Approximate values: calculated results with some random noise added.

With the approximate r2SCAN functional, the upper bound for the barrier height of long-range 3-D migration for diffusion of the S_O-V_O complex in corundum Al2O3 (q=0) (remark: At the highest saddle the closed shell isn't the lowest electronic state) works out to 5.20 eV.
The approximate HSE06 association energy (> 0 is attractive) for EF = Ev + Eg/2 for an oxygen divacancy (V_O–V_O) in α-Al2O3 is 0.46 eV.
When the Ni2P/ZnO(000-1) contact (remark: this method failed its lab check) is treated with approximate r2SCAN with HSE06 band edges, the hole Schottky barrier is about 3.1 eV.
Our approximate r2SCAN+rVV10 with HSE06 band edges estimate of the conduction band lineup (MgSc2S4 measured from Ca4Sb2O) for Fd-3m MgSc2S4(100) on I4/mmm Ca4Sb2O(001) is -0.88 eV.
The approximate HSE06 metastable (+5/+4) charge transition level above the VBM for the nitrogen-titanium pair (N_O–Ti_Hf) in polar orthorhombic HfO2 (Pca2_1) (remark: the host may rearrange around N_O–Ti_Hf(+5)) is 1.21 eV.
At the approximate r2SCAN (Ansatz, on a learned potential's structure, mesh ang: 32) level, the segregation energy per defect for a Σ17(410) grain boundary in Cu with S in hole 1 and O for its roomy atom is about -0.63 eV.
